Estimates from a network trained on simulations for possibly hypothetical materials (not first-principles results)

| crystal | space group | case | functional | remark | result |
|---|---|---|---|---|---|
| largely disordered PbTa on top of amorphous Al$_{2}$O$_{3}$ | - | - | ML-DFT-r2SCAN | a learned potential made the glass | unrelaxed W$_{ad}$ 0.59 J/m^2 |
| Au2HgAsSi | Cmc21, #36 | - | ML-r2SCAN+rVV10 | - | G 21.0 GPa |
| 1L-BiOCl supported on Au(110) | - | - | ML-r2SCAN+rVV10 with HSE06 band edges | this method failed a lab check | electron barrier height -0.09 eV |
| Sn4Se3S5 | R3m | (21-34) surface | ML-DFT-r2SCAN | - | ionization potential (IP) 5.99 eV |
| Sb3Y on amorphous HfO2 with 7 O/nm² between them | - | - | ML-DFT-r2SCAN | a learned potential made the glass | unrelaxed W$_{ad}$ 3.39 J/m^2 |
| HgIr$_{3}$O$_{6}$ | Cmmm, orthorhombic | - | ML-r2SCAN, quasi-harmonic to first order | - | mean linear thermal expansion coefficient at 300 K from r2SCAN 5.2 10⁻⁶/K |
| BaDy2S4 | P-1 | Y on Ba's site | ML-r2SCAN with HSE06 band edges | further charges may be stable; 4f levels left out | (+1/0) CTL above the VBM 2.59 eV |
| Al$_{4}$ZnPtN$_{4}$ | I4/mmm, tetragonal | - | ML-r2SCAN+rVV10 | - | G 114 GPa |